Surrogate-model predictions

Interstitially diffusing Ta [+2] in WSe2 (P63/mmc) (bulk 2H) was studied in ML-r2SCAN, where its rate-limiting migration barrier equals 1.73 eV.
Within surrogate HSE06, the Y_Al substitutional defect directly beside one P atom in place of a host O atom in alpha-Al2O3 is found to have a binding energy (positive if they attract) (P_O(+4) + Y_Al(0) → P_O–Y_Al(+4)) of 1.25 eV.
A complex of the Li-on-Si substitution and a single Ca atom replacing Si at nearest-neighbour separation in α-quartz SiO2 was studied in ML-HSE06 (remark: shallow levels aren't counted), where its transition level below conduction band (+1/0) equals 6.17 eV.
Within ML-estimated HSE06, a nearest-neighbor pair of a Si_C substitution and an Ag_Si substitution in 4H-SiC (P63mc) (remark: shallow levels aren't counted) is found to have a transition level above valence band (+1/0) of 1.09 eV.
The vanadium interstitial adjacent to the beryllium interstitial in Cu₂O (No. 224) was studied in ML-hybrid DFT (HSE06), where its pairing energy (> 0 is attractive) for neutral pair from neutral constituents equals 0.83 eV.
Se on the N site next to the N vacancy in orthorhombic Si2N2O was studied in ML-predicted HSE06 (remark: shallow levels aren't counted), where its +1/0 thermodynamic level below the CBM equals 4.2 eV.
Within ML-predicted HSE06, a nearest-neighbor pair of a tellurium atom occupying an arsenic site and chlorine in place of one arsenic atom in zinc-blende GaAs (remark: shallow levels aren't counted) is found to have a ε(+3/+1) measured down from the conduction band edge of 0.73 eV.
Within ML-estimated HSE06, substitutional Li on the Zr site in the first coordination shell of Sr at a site normally held by Hf in HfZrO4 (Pc) (an ordered alloy) (remark: shallow levels aren't counted) is found to have an energy of the -1/-3 transition below the conduction band bottom of 3.9 eV.
Within surrogate HSE06, Sn on the Si site beside Ag at a Ge site in SiGe, ordered as zinc blende (the real alloy is random) is found to have a pair binding energy (Ag_Ge(-1) + Sn_Si(0) → Ag_Ge–Sn_Si(-1)) of 0.32 eV.
Interstitial Mn and a single Ca atom replacing Hf side by side in monoclinic HfO2 was studied in estimated HSE06 (remark: shallow levels aren't counted), where its +3/+2 level, VBM-referenced equals 0.86 eV.
Within ML-estimated HSE06, one Cu atom in place of a host Ga atom and one Zn atom in place of a host Ga atom on neighbouring sites in zinc-blende GaP (remark: shallow levels aren't counted) is found to have a 0/-1 thermodynamic level (from VBM) of 0.12 eV.
Br on O's site next to interstitial Li in bixbyite In2O3 was studied in ML-HSE06, where its binding energy (positive if they attract) (Br_O(+1) + Li_i(+1) → Br_O–Li_i(+2)) equals -0.23 eV.
Within ML-predicted r2SCAN, Ru substituting Ge and migrating via a Ge vacancy [0] in Ge (Fd-3m) (diamond-cubic) is found to have a diffusion barrier of 1.51 eV.
The first-neighbour pair formed by Sc substituting for Zr and the Na_i defect in monoclinic ZrO2 was studied in ML-predicted HSE06, where its complex binding energy, Sc_Zr(0) + Na_i(+1) → Sc_Zr–Na_i(+1) equals 0.29 eV.
Within ML-r2SCAN, interstitial P diffusion in MgO (Fm-3m) (rock-salt, charge +1) is found to have a migration enthalpy of 1.59 eV.
A single Li atom replacing Ge paired with a single Li atom replacing Ge at nearest-neighbour distance in tetragonal GeO2 was studied in estimated HSE06, where its binding energy with the Fermi level at mid-gap equals 0.36 eV.
Within ML-HSE06, Ba occupying one Al site immediately neighbouring Li on the Al sublattice in wurtzite AlN (remark: shallow levels aren't counted) is found to have a transition level above valence band (-1/-2) of 2.17 eV.
Within surrogate HSE06, Br on N's site next to a vacancy of N in wurtzite GaN is found to have a neutral-state association energy of 1.29 eV.
C_int in charge state 0 in BeO (P63mc) (wurtzite) was studied in surrogate HSE06, where its long-range migration barrier equals 1.83 eV.
The nearest-neighbour pair of the B-on-Ga substitution and a single Nb atom replacing In in CuAu-I ordered InGaAs2 (an ordered alloy) was studied in surrogate HSE06, where its E_B (neutral) equals 0 eV.
As on Si's site next to interstitial Cr in diamond cubic Si (Fd-3m) was studied in ML-estimated HSE06, where its binding energy (positive if they attract) (As_Si(+1) + Cr_i(0) → As_Si–Cr_i(+1)) equals 0.11 eV.
Within estimated HSE06, the nearest-neighbour configuration of Mg on the Mo sublattice and the C_Mo substitutional defect in molybdenite (MoS2) (P63/mmc) is found to have a binding energy (positive if they attract) (between neutral defects) of 1.31 eV.
Zr occupying one Ga site next to the Ge_Ga substitutional defect in zinc-blende GaSb was studied in ML-estimated HSE06, where its Fermi-level-dependent binding energy at the conduction band's bottom equals -0.14 eV.
Within estimated HSE06, Hf substituting for Ti paired with Zr in place of one Ti atom in anatase TiO2 is found to have a binding energy of the pair in charge state 0 of -0.05 eV.